Provenance: each value below was estimated by a machine-learned model emulating the named method, and none was calculated or measured. Some random noise has been added.

The segregation energy (dopant energy at the best interface site minus that inside the semiconductor) obtained with ML-predicted r2SCAN for the copper interstitial at the interface of NbNi₃ (relaxed from COD 1522733) on Si(111) (remark: an idealized interface) is -1.52 eV.
Note that the ML-predicted r2SCAN work of separation for Pt(001) deposited over 3.6e14 atoms/cm² of carbon on Pd-terminated PdCoO₂(0001) (remark: not checked against measurements) is about 3.6 J m-2.
Modelling an interface between Ni₂B and Ge(111) containing the O_i defect (remark: an idealized interface) with ML-predicted r2SCAN, one finds that the segregation energy (minimum dopant energy over interface sites minus its energy within the semiconductor) is 0.15 eV.
Based on ML-predicted r2SCAN, the separation energy per unit area (after relaxation, impurity kept on the side that minimizes the energy) for a layer of Rh(111) on a substrate of LaAlO₃(101̄4) with a sheet density of 7.4e14 sulfur atoms per cm² sandwiched between them (remark: not checked against measurements) is estimated at 0.1 J m-2.
We consider the interface between Bi(0001) and ThO₂(111) containing 1.3e15 atoms/cm² of hydrogen (remark: this method failed a lab check: a work of adhesion's change between two substrates), for which the ML-predicted r²SCAN+rVV10 relaxed film-substrate work of separation is 0.4 J m-2.
At the ML-predicted r2SCAN level, the best-site segregation energy (interface minus semiconductor interior) for an extra palladium atom between lattice sites in the interfacial region of Ta₅Si₃/Ge(001) (remark: an idealized interface) is about -1.38 eV.
This section concerns Nb(110) on polar orthorhombic hafnia-structured ZrO₂(210) with silicon at an areal density of 2.6 nm^-2 between them (remark: this method failed a lab check: a work of adhesion's change between two substrates), whose work of separation (relaxed, with the impurity staying on whichever surface gives the lower energy) in ML-predicted r²SCAN+rVV10 is 1.6 J m-2.
The ML-predicted r²SCAN+rVV10 prediction for the relaxed interfacial work of separation of Sb(0001)/RuB₂(110) with 2.3 atoms/nm² of fluorine between film and substrate (remark: this method has passed no lab check, and failed one on pairs that react) is about 1.10 J m-2.
The ML-predicted r2SCAN prediction for the energy of segregation (dopant at the optimal interface site minus dopant in the semiconductor) of iron at an interstitial site at the EuSi₂ (ThSi2 type)/Si(110) interface (remark: an idealized interface) is about -2.6 eV.
Q: What is the ML-predicted r²SCAN+rVV10 relaxed separation work (lower of the values for leaving the impurity on the film or on the substrate) for the W(110)/LaAlO₃(101̄4) interface after the addition of an amount of boron equivalent to 0.50 ML (remark: this method failed a lab check: a work of adhesion's change between two substrates)? A: 1.92 J m-2.
For a germanium-on-silicon substitution neighboring a bismuth-on-carbon substitution (GeSi–BiC) in 4H-SiC (No. 186), the ML-predicted HSE06 pairing energy for neutral defects (energy cost of separating the pair) is 0.9 eV.
Result for Cr(110)/TiSi-terminated Ti₅Si₃(101̄1) with hydrogen impurities at 9.0e14 cm⁻² between film and substrate (remark: not checked against measurements), ML-predicted r2SCAN level, relaxed work of separation (cost per unit area of detaching the film, with the impurity on the more favourable face): 2.9 J m-2.
ML-predicted HSE06 | Be on Si's site next to Cr on Si's site in zinc-blende SiGe (F-43m, an ordered alloy) | E_bind for neutral pair from neutral constituents (positive means attraction) | about 0.1 eV
ML-predicted r2SCAN predicts the separation energy per unit area (after relaxation, impurity kept on the side that minimizes the energy) for an interface holding fluorine at an areal density of 1.9 nm^-2 between Ag(111) and MoO₂(010) (remark: not checked against measurements) to be 0.4 J m-2.
[ML-predicted r2SCAN] The segregation energy (energy change on moving the dopant from inside the semiconductor to its most stable interface site) for the HfSi (FeB type)/Ge(110) interface with substitutional arsenic (remark: an idealized interface) is -1.5 eV.
For reference, the ML-predicted HSE06 neutral binding energy (referenced to the two isolated neutral defects, positive if pairing is favoured) for the first-neighbour pair formed by one palladium atom in place of a host Mo atom and bismuth on the S sublattice in ML MoS₂ is 1.3 eV.
For the work of separation (relaxed separated slabs minus the joined interface, per unit area, with the impurity on its preferred side) of Pt(111) in contact with SrF₂(110) across an interface containing 0.82 ML of fluorine (remark: this method failed a lab check: a work of adhesion's change between two substrates), ML-predicted r²SCAN+rVV10 yields about 0.85 J m-2.
